Estimated by a model fitted to DFT

Formula  Functional  Interface separation energy [J m-2]
I4/mcm Pt3Ge(101) on I4/mcm Mo5Si3(110)  surrogate r²SCAN+rVV10  4.09